Machine-learning estimates, not calculations

We ran ML-HSE06 on a complex of fluorine substituting for oxygen and a Sn_Al substitution in θ-Al2O3 and found that its complex binding energy, F_O(+1) + Sn_Al(-1) → F_O–Sn_Al(0) is 1.76 eV.
We ran ML-predicted HSE06 on an extra Cl atom between lattice sites directly beside N occupying one B site in hexagonal BN and found that its reaction energy gain for N_B(0) + Cl_i(+1) → N_B–Cl_i(+1) is 2.33 eV.
When the nearest-neighbour configuration of an interstitial K atom and Mg substituting for Si in diamond cubic Si in Fd-3m is calculated with ML-estimated HSE06, the neutral binding energy is 1.61 eV.
When an interstitial N atom paired with one F atom in an interstitial position at nearest-neighbour distance in wurtzite GaN is calculated with ML-predicted HSE06, the binding energy (positive if they attract) (F_i(-1) + N_i(0) → F_i–N_i(-1)) is 0.58 eV.
When interstitial oxygen paired with interstitial oxygen in diamond-cubic Ge is calculated with surrogate HSE06, the energy lowering upon pairing, O_i(0) + O_i(0) → O_i–O_i(0) is 0.6 eV.
When a complex of substitutional C on the O sublattice and Na in place of one Mg atom in rock-salt MgO is calculated with ML-estimated HSE06, the binding energy (attraction positive) for C_O(+6) + Na_Mg(-1) → C_O–Na_Mg(+5) is 3.12 eV.
When the Co_i defect directly beside the B-on-Ti substitution in anatase TiO2 is calculated with surrogate HSE06, the energy released by the reaction B_Ti(-1) + Co_i(+2) → B_Ti–Co_i(+1) is 1.07 eV.
When a vacant Se site beside a Ga atom occupying a W site in bulk 2H-WSe2 is calculated with ML-HSE06, the binding energy (positive if they attract) (Ga_W(-3) + v_Se(0) → Ga_W–v_Se(-3)) is 0.43 eV.
We ran ML-HSE06 on a complex of tin in place of one indium atom and a N_i interstitial in zinc-blende InP in F-43m and found that its neutral binding energy is 1.09 eV.
When the nearest-neighbour pair of a single Li interstitial and a vacancy left by a missing Zr atom in monoclinic ZrO2 is calculated with estimated HSE06, the pair binding energy for a Fermi level at the host's own trapped hole's level is 1.72 eV.
We ran ML-HSE06 on La on the Zn sublattice next to a single H interstitial in wurtzite ZnO in P63mc and found that its binding energy for all-neutral constituents is -0.22 eV.
When a complex of Re at a Mo site and an extra, interstitial Be atom in 2H-MoS2 in P63/mmc is calculated with ML-estimated HSE06, the fixed-charge binding energy (q = +2) is -0.26 eV.
When a pair made of the vanadium interstitial and a Nb-for-La substitution in A-type lanthanum(III) oxide is calculated with ML-HSE06 hybrid DFT, the binding energy (Nb_La^+2 + vanadium_i^+1 -> (Nb_La–vanadium_i)^+3, positive if bound) is 0.63 eV.
We ran ML-HSE06 on Ag on La's site next to a vacancy of Al in rhombohedral LaAlO3 and found that its binding energy at E_F = the conduction band's bottom is -0.66 eV.
We ran ML-predicted HSE06 on interstitial F next to interstitial Ga in zinc-blende GaAs in F-43m and found that its neutral binding energy is 1.93 eV.
When a nearest-neighbor pair of Zr at a Si site and S in place of one N atom in β-Si3N4 is calculated with ML-HSE06, the binding energy of the 0 complex is 1.26 eV.
When Re on the In sublattice next to Sn substituting for In in bixbyite In2O3 in Ia-3 is calculated with ML-HSE06, the binding energy (positive if they attract) (Re_In(+1) + Sn_In(+1) + e⁻ → Re_In–Sn_In(+1)) is -0.27 eV.
We ran estimated HSE06 on Cu at an interstitial site next to a vacancy on the Sc sublattice in cubic Sc2O3 in Ia-3 and found that its binding energy (positive if they attract) (Fermi level at the conduction band's bottom) is 1.04 eV.
We ran ML-HSE06 on the first-neighbour pair formed by Ag occupying one Ga site and a single La atom replacing Ga in beta-Ga2O3 and found that its reaction energy gain for Ag_Ga(+1) + La_Ga(0) → Ag_Ga–La_Ga(+1) is 0.37 eV.
When the Sc_Si substitutional defect in the first coordination shell of N at an interstitial site in 4H-SiC is calculated with ML-predicted HSE06, the E_B (neutral) is 1.69 eV.
When B on C's site next to interstitial H in diamond is calculated with ML-predicted HSE06, the energy gain upon B_C(-1) + H_i(-1) → B_C–H_i(-2) is -1.33 eV.
We ran ML-estimated HSE06 on Lu on Ga's site next to interstitial Be in zinc-blende GaP and found that its binding energy of the neutral pair is 0.3 eV.
When the Al_Si-Te_N pair in sinoite (Si2N2O) is calculated with estimated HSE06, the binding energy when E_F lies at mid-gap is 1.16 eV.
We ran ML-predicted HSE06 on substitutional Te on the Sb site next to one Cl atom in an interstitial position in zinc-blende GaSb and found that its binding energy in the neutral charge state is 0.85 eV.
When one Fe atom in an interstitial position next to the Nb-on-B substitution in zinc-blende BAs is calculated with estimated HSE06, the binding energy (positive if they attract) (Nb_B(+1) + Fe_i(0) → Nb_B–Fe_i(+1)) is 0.57 eV.
When the Cu_Zn-Cu_Zn complex in zinc-blende ZnSe is calculated with estimated HSE06, the equilibrium binding energy at the conduction band's bottom is -0.32 eV.
When a nearest-neighbor pair of Mn on the Ga site and Mg substituting for Ga in crystalline InGaZnO4, with Ga and Zn ordered in rows is calculated with ML-estimated HSE06, the binding energy (positive if they attract) (between neutral defects) is 1.24 eV.
We ran ML-predicted HSE06 on the nearest-neighbour pair of a single As atom replacing Al and Ga occupying one Al site in wurtzite AlN in P63mc and found that its binding energy with pair and constituents neutral is 0.05 eV.
When La in place of one Zn atom beside a F_S substitution in zinc-blende ZnS is calculated with ML-predicted HSE06, the binding energy of the neutral pair is 2.35 eV.
When the Li-on-Si substitution as a nearest neighbour of the Sb-on-Si substitution in quartz (SiO2) in P3221 is calculated with estimated HSE06, the pair binding energy (Li_Si(-3) + Sb_Si(-1) → Li_Si–Sb_Si(-4)) is -1.13 eV.
We ran ML-predicted HSE06 on a single Ga atom replacing Sn and a single Cl atom replacing O on neighbouring sites in litharge-type SnO and found that its binding energy, neutral complex from neutral partners is 0.96 eV.
When the N_O-P_Zr pair in HfZrO4 in Pc (an ordered alloy) is calculated with ML-estimated HSE06, the fixed-charge binding energy for N_O(-1) + P_Zr(+1) → N_O–P_Zr(0) is 1.03 eV.